Machine-learning estimates, not calculations

Calculations on a pair made of a Sb substitutional on Hf and a F substitutional on O (SbHf–FO) in ordered Hf₀.₅Zr₀.₅O₂ in Pc (an ordered alloy) with estimated HSE06 (remark: shallow levels aren't counted) yield a transition level above valence band (0/-2) of 5.08 eV.
Calculations on a pair made of an In substitutional on Al and a F substitutional on O (InAl–FO) in θ-Al₂O₃ with ML-estimated HSE06 yield a binding energy (positive if they attract) (F_O(+1) + In_Al(0) → F_O–In_Al(+1)) of 0.15 eV.
Calculations on a pair made of a Ti substitutional on Si and a Cd substitutional on Si (TiSi–CdSi) in 4H-SiC with ML-predicted HSE06 yield a binding energy (positive if they attract) (Cd_Si(0) + Ti_Si(0) → Cd_Si–Ti_Si(0)) of 0.16 eV.
Calculations on B on Ge's site next to O on Ge's site in zinc-blende SiGe in F-43m (an ordered alloy) with ML-estimated HSE06 (remark: shallow levels aren't counted) yield a transition level above valence band (0/-1) of 0.68 eV.
With ML-predicted HSE06, we obtain for a pair made of Cl in an interstitial position and a Na substitutional on Mg (Clᵢ–Na(Mg)) in MgO a binding energy (positive if they attract) (Na_Mg(0) + Cl_i(+1) → Na_Mg–Cl_i(+1)) of 0.69 eV.
Calculations on a pair made of N in an interstitial position and a S substitutional on O (Nᵢ–S(O)) in hexagonal La₂O₃ in P3̄m1 with ML-estimated HSE06 (remark: shallow levels aren't counted) yield a transition level above valence band (+5/+3) of 1.41 eV.
Calculations on a pair made of a N substitutional on O and an In substitutional on Zr (NO–InZr) in baddeleyite (ZrO₂) with ML-HSE06 yield a binding energy (positive if they attract) (between neutral defects) of 1.95 eV.
With ML-estimated HSE06, we obtain for a pair made of F in an interstitial position and a Cl substitutional on Te (Fᵢ–Cl(Te)) in ZnTe a binding energy (positive if they attract) (Cl_Te(+1) + F_i(-1) → Cl_Te–F_i(0)) of 0.8 eV.
With ML-estimated HSE06, we obtain for Ba on B's site next to Fe on B's site in h-BN in P63/mmc (remark: shallow levels aren't counted) a transition level above valence band (0/-1) of 2.72 eV.
With estimated HSE06, we obtain for a pair made of a Zn substitutional on Si and a Sr substitutional on Si (ZnSi–SrSi) in α-quartz SiO₂ a binding energy (positive if they attract) (Sr_Si(+1) + Zn_Si(0) → Sr_Si–Zn_Si(+1)) of 2.84 eV.
Calculations on La on Sr's site next to N on O's site in tetragonal SrTiO3 in I4/mcm with ML-HSE06 yield a binding energy (positive if they attract) (between neutral defects) of 1.85 eV.
Calculations on Yᵢ migration in CdTe (q = +3) with surrogate r2SCAN yield a migration barrier of 1.07 eV.
With surrogate HSE06, we obtain for a pair made of interstitial Si and Mn in an interstitial position (Siᵢ–Mnᵢ) in Si (remark: shallow levels aren't counted) a transition level below conduction band (+1/0) of 0.23 eV.
Calculations on N on As's site next to Sr on Al's site in zinc-blende AlAs in F-43m with estimated HSE06 (remark: shallow levels aren't counted) yield a transition level above valence band (+1/0) of 0.24 eV.
With ML-predicted r2SCAN, we obtain for Pt migration by the interstitial mechanism in ZrSiO4 in I41/amd (zircon-type, charge +2) a migration barrier of 1.09 eV.
Calculations on a pair made of a Ga vacancy and an Y substitutional on Ga (VGa–YGa) in GaP with estimated HSE06 yield a binding energy (positive if they attract) (between neutral defects) of 0.43 eV.